Surrogate-model predictions

| Formula | Theory | Remark | Result |
|---|---|---|---|
| PdTe(10-10) on top of Sn(110) | ML-r2SCAN+rVV10 | - | work of interfacial separation 1.12 J/m2 |
| TaRu(101) on top of CrO$_{2}$(110) | ML-r2SCAN+rVV10 | - | work of interfacial separation 3.88 J/m2 |
| GaGeTe(0001) on top of ScVO$_{4}$(100) | ML-r2SCAN+rVV10 | - | work of interfacial separation 0.32 J/m2 |
| P-3m1 Ta2C(0001) on Fd-3m ZrW2(110) | ML-r2SCAN+rVV10 | - | work of interfacial separation 4.95 J/m2 |
| NdSe(100) on top of InGaAs$_{2}$(001) [zincblende (100)] | ML-r2SCAN+rVV10 | this method failed a lab check: work of separation | work of interfacial separation 1.35 J/m2 |
| Pm-3m PbTiO3(110) on Pnma NdScO3(100) | ML-r2SCAN+rVV10 | - | work of interfacial separation 2.79 J/m2 |
| PdSi(011)–CuPd(110) interface | ML-r2SCAN+rVV10 | this method has passed no lab check, and failed one on pairs that react | work of separation (WoS) 3.19 J/m2 |
| Ag(111) on top of Sr$_{2}$SnS$_{4}$(010) | ML-r2SCAN+rVV10 | this method failed a lab check: work of separation | work of interfacial separation 0.61 J/m2 |
| P63/m Ti3Se4(10-10) on F-43m CdS(110) | ML-r2SCAN+rVV10 | this method failed a lab check: work of separation | work of interfacial separation 0.91 J/m2 |
| FeP$_{2}$(010) on top of RbYS$_{2}$(10-14) | ML-r2SCAN+rVV10 | - | work of interfacial separation 0.49 J/m2 |
| Pd$_{3}$S(001) on top of BaF$_{2}$(111) | ML-r2SCAN+rVV10 | this method failed a lab check: work of separation | work of interfacial separation 0.55 J/m2 |
| As$_{2}$Se$_{3}$(010) on top of Ba$_{2}$ZrO$_{4}$(001) | ML-r2SCAN+rVV10 | - | work of interfacial separation 0.46 J/m2 |
| Hf$_{3}$Ge$_{2}$(100) on top of CrO$_{2}$(100) | ML-r2SCAN+rVV10 | - | work of interfacial separation 3.78 J/m2 |
| Re(0001) on top of InGaN$_{2}$(010) [wurtzite (10-10)] | ML-r2SCAN+rVV10 | this method failed a lab check: work of separation | work of interfacial separation 2.65 J/m2 |
| V$_{2}$B$_{3}$(010) on top of Pm(0001) | ML-r2SCAN+rVV10 | - | work of interfacial separation 3.24 J/m2 |
| Au(001) on K-ended KMgF3(001) (cubic perovskite structure) | ML-r2SCAN+rVV10 | this method failed a lab check: a work of adhesion's change between two substrates | work of separation (WoS) 0.37 J/m2 |
| SrNb$_{4}$O$_{6}$(001) on top of TaO$_{2}$(110) | ML-r2SCAN+rVV10 | - | work of interfacial separation 1.49 J/m2 |
| SnSe$_{2}$(0001) on top of PrNbO$_{4}$(22-1) | ML-r2SCAN+rVV10 | - | work of interfacial separation 0.48 J/m2 |
| YMg(100) on top of ScAl$_{3}$(100) | ML-r2SCAN+rVV10 | - | work of interfacial separation 2.47 J/m2 |
| Fd-3m PrPt2(110) on Pnma GdGaO3(100) | ML-r2SCAN+rVV10 | this method failed a lab check: work of separation | work of interfacial separation 2.19 J/m2 |
| Mo(110) on top of IrO$_{2}$(100) | ML-r2SCAN+rVV10 | - | work of interfacial separation 5.05 J/m2 |
| TiO$_{2}$(112) (I4$_{1}$/amd) on top of MnSe(100) | ML-r2SCAN+rVV10 | - | work of interfacial separation 1.01 J/m2 |
| FeP$_{2}$(010) on top of Si$_{2}$CN$_{4}$(100) | ML-r2SCAN+rVV10 | - | work of interfacial separation 1.28 J/m2 |
| MoO$_{2}$(010)–Rh(111) interface | ML-r2SCAN+rVV10 | this method has passed no lab check, and failed one on pairs that react | work of separation (WoS) 1.96 J/m2 |
| HfRu(110) on top of TiW(100) [bcc (100)] | ML-r2SCAN+rVV10 | - | work of interfacial separation 4.2 J/m2 |
| Ba$_{2}$ZrO$_{4}$(001) on top of InGaO$_{3}$(11-20) | ML-r2SCAN+rVV10 | - | work of interfacial separation 1.87 J/m2 |
| TiC(100) on top of Sb$_{2}$Te(0001) | ML-r2SCAN+rVV10 | - | work of interfacial separation 0.67 J/m2 |
| MoSi$_{2}$(001) on top of Rh(110) | ML-r2SCAN+rVV10 | - | work of interfacial separation 5.36 J/m2 |
| Sc$_{3}$InN(111) on top of SrF$_{2}$(111) | ML-r2SCAN+rVV10 | this method failed a lab check: work of separation | work of interfacial separation 1.25 J/m2 |
| BaAg$_{2}$(121) on top of IrO$_{2}$(100) | ML-r2SCAN+rVV10 | - | work of interfacial separation 2.37 J/m2 |
| Mo$_{2}$N(101)–Ir(001) interface | ML-r2SCAN+rVV10 | this method has passed no lab check, and failed one on pairs that react | work of separation (WoS) 4.6 J/m2 |
| P42/nmc HfO2(100) on Pa-3 MgSe2(110) | ML-r2SCAN+rVV10 | - | work of interfacial separation 1.15 J/m2 |